Estimates, from a fitted model

Columns: ML-estimated mean atomic volume [Å³]; ML-estimated Debye temperature θ_D [K]; ML-estimated thermal conductivity [W/(cm K)]; ML-estimated formation enthalpy [eV atom⁻¹]
Br6K2Pd is 30.1 140 0.0078 -1.12
HoRhO3 (R-3c, No. 167) is 11.28 420 0.0491 -2.50
H5WZr3Br3.92I0.08O3 is 17.44 210 0.0239 -1.58
GaRuTi is 14.69 400 0.085 -0.61
Si3H3SO2 is 16.58 290 0.0488 -0.99
CsCl0.03Br0.97 is 39.8 150 0.0081 -2.12
Ru0.9Zr0.1Se2 is 18.18 360 0.0457 -0.62
CuSb2Pt is 19.90 220 0.290 -0.36
Cs6K3GaP4 is 37.0 140 0.0051 -0.51
HPbSr2SN3 is 17.75 250 0.0205 -0.65
H6IrC5Br4ClO2 is 16.71 160 0.0141 -0.37
Mn5Cl4H10O20 is 11.59 330 0.0248 -1.08
K3LiSe2O8 is 15.80 300 0.0134 -1.64
TmCuSe2 is 22.8 220 0.0147 -1.37
NaZnCo2V3O12 is 12.35 460 0.0210 -2.06
Sr2Ni17 is 13.13 370 0.307 -0.07